B1 F6 P1 in P2₁/c was studied in ML-r²SCAN+rVV10, where its shear modulus equals 5 GPa.
Bi1 F6 Ru1 in R-3 was studied in ML-r²SCAN+D4, where its shear modulus equals 17 GPa.
Within ML-r²SCAN+rVV10, Bi2 La2 Se6 Te3 in Cm is found to have a shear modulus of 17 GPa.
Mn1 Mo3 P4 in Pm was studied in ML-r2SCAN, where its shear modulus equals 109 GPa.
Bi1 O3 Y1 in R-3 was studied in ML-r²SCAN+rVV10, where its shear modulus equals 31 GPa.
Ti8GaGe2 in C2/m was studied in ML-r2SCAN, where its shear modulus equals 57 GPa.
CaRuSi3 in I4mm was studied in ML-PBEsol, where its shear modulus equals 38 GPa.
Within ML-r²SCAN+rVV10, H1 N1 Zn1 in Pmmn is found to have a shear modulus of 22 GPa.